Crystal	Space group	Theory	Remark	Result
amorphous Y66Hf34 oxide	-	ML-r²SCAN+rVV10	a learned potential made the glass	modulus of elasticity 123 GPa
silicon strontium oxide glass (Si0.89Sr0.11O1.89)	-	ML-DFT (r2SCAN)	a learned potential made the glass	predicted band gap including tail states 4.47 eV
Hf3Ni4As4	I-42m, no. 121	ML-DFT (r2SCAN)	without LO-TO splitting	highest optical phonon frequency at Γ 272 cm⁻¹
Al-Ge-Se glass (24 at.% Ge and 11 at.% Se, balance Al)	-	ML-DFT (r2SCAN)	a learned potential made the glass	static dielectric constant 15.4
GeBi	C2/m, no. 12	ML-hybrid DFT (HSE06)	-	predicted band gap 0.00 eV
monolayer SnS2 on Ti2CCl2	-	ML-r²SCAN+rVV10 with HSE06 band edges	this method failed a lab check	n-type SBH 0.25 eV
fcc Pt(111) grown on tetragonal Ga2AsP(100) [zincblende (110)]	-	ML-r²SCAN+rVV10	this method failed a lab check	work per unit area to separate the interface into two free surfaces 2.75 J/m²
Ba3Al6Si2O16	P1, no. 1	ML-DFT (r2SCAN)	-	formation enthalpy -3.31 eV/atom